Estimates for ideal, clean interfaces

I4/mcm Hf2Si(001) on P42/mnm MgSb2O6(001) | ML-predicted r2SCAN+rVV10 (remark: this method failed a lab check: work of separation) | work of interfacial separation: 6.11 J/m2
trigonal lanthanum oxide (01-11)/RbHoS2 (11-20) | ML-predicted r2SCAN+rVV10 | work of interfacial separation: 0.97 J/m2
P63/mmc Ta4AlC3(0001) on P63/mmc MoS2(0001) | ML-predicted r2SCAN+rVV10 (remark: this method failed a lab check: work of separation) | work of interfacial separation: 2.11 J/m2
R-3m PtCoO2(01-12) on I4/mcm RbN3(101) | ML-predicted r2SCAN+rVV10 (remark: this method failed a lab check: work of separation) | work of interfacial separation: 0.6 J/m2